1L phosphorene in contact with Co(10-10) by ML-r²SCAN+rVV10 with HSE06 band edges (remark: this method failed a lab check) => electron barrier 0.61 eV
interface of In0.375Al0.4375Ga0.1875P with GaAs, strained to GaP (001) by ML-HSE06 + SOC (remark: this method failed a lab check) => hole barrier from the first layer into the second -0.80 eV
copper(I) tetrathiomolybdate (Cu2MoS4) [I-42m] by ML-r²SCAN+rVV10 => bulk modulus 32.1 GPa
BL CuTe by ML-r²SCAN+rVV10 (remark: this method failed a lab check) => work of separation 0.344 J/m²
ZrFe6Al6 [Immm], (011) surface by ML-DFT-r2SCAN => surface energy 2.17 J/m2
Ag3NbTe2Se2 [Cmm2] by ML-DFT-HSE06 => estimated band gap 1.73 eV
MgGeAsP [Cc], P_As center, Δμ at the growth limit of lowest defect ΔH_f by ML-r²SCAN with HSE06 band edges (remark: further charges may be stable) => formation energy with Fermi level in mid gap 0.02 eV
Mg2Ti3O8 [C2/m] by ML-DFT-r2SCAN => electronic permittivity 4.58
Nb(110)/Na2O(111) by ML-r²SCAN+rVV10 (remark: this method failed a lab check) => work of separation 0.53 J/m²
SiGe/Lu0.6La0.4O1.5 interface by ML-r²SCAN with hybrid band edges (remark: a learned potential made the glass; this method failed a lab check) => electron barrier 2.25 eV
CdNiPt3O8 [R-3m] by ML-r²SCAN+U => shear modulus 44.0 GPa
Ho3Cu2Si4 [P-62m] by ML-DFT-r2SCAN => formation energy -0.73 eV/atom
Cu2YGaO4 [R3m] by ML-DFT-r2SCAN => static dielectric constant 11.0
tetragonal ThOS(001) covered by tetragonal TiAlN2(001) [rock salt (100)] by ML-r²SCAN+rVV10 (remark: this method failed a lab check) => work of separation 1.25 J/m²
ZrO2–Hf3Si interface by ML-DFT-r2SCAN (remark: a learned potential made the glass; this method failed a lab check) => effective work function 3.72 eV
Y5GaBiO3 [Pnma] by ML-DFT-r2SCAN => estimated band gap 0.00 eV
trigonal Ag2F(10-10) covered by cubic TaC(100) by ML-r²SCAN+rVV10 (remark: this method failed a lab check) => work of separation 2.02 J/m²
orthorhombic FeP2(010) grown on monoclinic ZrO2(110) by ML-r²SCAN+rVV10 with HSE06 band edges => valence offset (film less substrate) 2.44 eV
ordered Ba3As1.5P0.5 [P2_1/c], Pd_i center, Δμ at the growth limit of lowest defect ΔH_f by ML-r²SCAN+rVV10 with HSE06 band edges (remark: further charges may be stable) => formation energy with Fermi level in mid gap 0.92 eV
C8H14CuO12 [P-1] by ML-r²SCAN+U+rVV10 => mean electron effective mass 17.2 m_e
SnPtS4 [I4_1md], Gd_Pt center by ML-DD-RSH-CAM (remark: further charges may be stable; 4f levels left out) => transition level above valence band (+1/0) 0.22 eV
AlBi7As8S24 [Pnma] by ML-HSE06 with spin-orbit coupling where it matters, averaged at 300 K, over all directions => mean hole mass in HSE06 1.72 mₑ
Se3Zn2 [R-3m], (01-18) surface by an ML model of the study of adsorption in HSE06 (starting from r²SCAN's structures) => adsorption energy of OH by HSE06 0.82 eV
BeSiN2 [Pna21], interstitial K by an ML model of the study of a defect (r²SCAN, against HSE06's band edges) (remark: further charges may be stable) => defect's formation energy in mid-gap, under the growth that favours it 8.67 eV
β-AlIn0.5Ga0.5O3/β-In0.25Ga1.75O3 on β-Al0.25Ga1.75O3(−201) by an ML model of a dielectric-dependent hybrid + SOC (remark: this method failed a lab check) => electron barrier from the first layer into the second -0.31 eV
Mg5TiGa3 [P-43m] by ML-DFT-r2SCAN => formation energy -0.12 eV/atom
La7Gd9Si8O40 [P1], Si_Gd center by ML-DFT-HSE06 (remark: further charges may be stable) => transition level above valence band (0/-1) 4.93 eV
amorphous Zr54Sr46 oxide by ML-r²SCAN+rVV10 (remark: a learned potential made the glass) => density 4.87 g/cm³
Ba4Si3O10 [Cmce] by ML-PBEsol+U => static dielectric constant 14.0
Al3SbO6F2 [P31m] by ML-rev-vdW-DF2 => estimated band gap 3.04 eV
Sr2FeWO6 [P21/c], (10-1) surface, from the bulk band edges by ML-r²SCAN+U => ionization energy 4.73 eV
I2BrCl3 [P6_3mc] by ML-r²SCAN+rVV10 (remark: without LO-TO splitting) => highest zone-center phonon frequency 279 cm-1